Estimates for ideal, clean interfaces

We ran ML-r2SCAN+rVV10 on Fm-3m Pb(100) on R-3m KYS2(10-14) (remark: this method failed a lab check: work of separation) and found that its ideal work of separation is 0.43 J m-2.

When Pnma SrNbO3(010) on Pm-3m BaZrO3(110) is calculated with ML-r2SCAN+rVV10 (remark: this method failed a lab check: work of separation), the ideal work of separation is 1.69 J m-2.

When a cubic CuI(110)/orthorhombic Ag<sub>2</sub>BaSnS<sub>4</sub>(001) junction is calculated with ML-r2SCAN+rVV10, the ideal work of separation is 0.31 J m-2.

When P63/mmc Re(10-11) on R-3m Al4C3(0001) is calculated with ML-r2SCAN+rVV10 (remark: this method failed a lab check: work of separation), the ideal work of separation is 2.51 J m-2.

We ran ML-r2SCAN+rVV10 on a hexagonal Ru<sub>7</sub>B<sub>3</sub>(10-10)/rhombohedral Bi(01-12) junction and found that its ideal work of separation is 2.52 J m-2.

When a rutile-type IrO<sub>2</sub>(101)/tetragonal TlInTe<sub>2</sub>(110) junction is calculated with ML-r2SCAN+rVV10 (remark: this method failed a lab check: work of separation), the ideal work of separation is 1.26 J m-2.

When a hexagonal Tm(0001)/orthorhombic Mo<sub>2</sub>C(101) junction is calculated with ML-r2SCAN+rVV10, the ideal work of separation is 4.09 J m-2.

When a cubic HoTl(100)/NaCl-type NdS(100) junction is calculated with ML-r2SCAN+rVV10, the ideal work of separation is 1.5 J m-2.

When Cmcm AgCuS(010) on R-3m TlBiS2(01-12) is calculated with ML-r2SCAN+rVV10, the ideal work of separation is 0.65 J m-2.

When a face-centered cubic Au(100)/cubic LaPd<sub>3</sub>(100) junction is calculated with ML-r2SCAN+rVV10, the ideal work of separation is 3.4 J m-2.

When an ε-Ni<sub>3</sub>N(0001)/body-centered cubic Nb(111) junction is calculated with ML-r2SCAN+rVV10, the ideal work of separation is 5.2 J m-2.

We ran ML-r2SCAN+rVV10 on a hexagonal BaAg<sub>5</sub>(10-10)/tetragonal CdSnAs<sub>2</sub>(110) junction (remark: this method failed a lab check: work of separation) and found that its ideal work of separation is 1.59 J m-2.

We ran ML-r2SCAN+rVV10 on a tetragonal Sn(101)/orthorhombic HfSi<sub>2</sub>(001) junction and found that its ideal work of separation is 1.5 J m-2.

When a tetragonal NbPd<sub>3</sub>(101)/trigonal CaMg<sub>2</sub>Bi<sub>2</sub>(10-11) junction is calculated with ML-r2SCAN+rVV10 (remark: this method failed a lab check: work of separation), the ideal work of separation is 1.97 J m-2.

We ran ML-r2SCAN+rVV10 on a stannite-type Cu<sub>2</sub>CdSnTe<sub>4</sub>(001)/cubic PbTe(110) junction and found that its ideal work of separation is 0.51 J m-2.

We ran ML-r2SCAN+rVV10 on an orthorhombic TcP<sub>3</sub>(100)/matlockite-type PbBrF(001) junction and found that its ideal work of separation is 0.26 J m-2.

We ran ML-r2SCAN+rVV10 on Pa-3 CuS2(100) on Fd-3m Fe3O4(100) and found that its ideal work of separation is 1.69 J m-2.

We ran ML-r2SCAN+rVV10 on an orthorhombic Zr<sub>2</sub>Se(100)/tetragonal Pt<sub>2</sub>Si(100) junction and found that its ideal work of separation is 2.25 J m-2.

We ran ML-r2SCAN+rVV10 on a cubic PbTe(111)/tetragonal SnO<sub>2</sub>(100) junction and found that its ideal work of separation is 0.51 J m-2.

When Ga(010) on CaTiO3(100) (orthorhombic perovskite structure) is calculated with ML-r2SCAN+rVV10 (remark: this method failed a lab check: a work of adhesion's change between two substrates), the ideal work of separation is 0.83 J m-2.

We ran ML-r2SCAN+rVV10 on a B32 LiGa(110)/orthorhombic HfSi<sub>2</sub>(010) junction and found that its ideal work of separation is 2.31 J m-2.

When a tetragonal Cs<sub>2</sub>HgO<sub>2</sub>(110)/monoclinic Y<sub>2</sub>Si<sub>2</sub>O<sub>7</sub>(110) junction is calculated with ML-r2SCAN+rVV10, the ideal work of separation is 0.95 J m-2.

We ran ML-r2SCAN+rVV10 on a cubic MgPd(100)/tetragonal MoO<sub>2</sub>(001) junction and found that its ideal work of separation is 2.1 J m-2.

When the Ir(111)–Si-ended A15-type V<sub>3</sub>Si(111) interface is calculated with ML-r2SCAN+rVV10 (remark: this method has passed no lab check, and failed one on pairs that react), the ideal work of separation is 5.02 J m-2.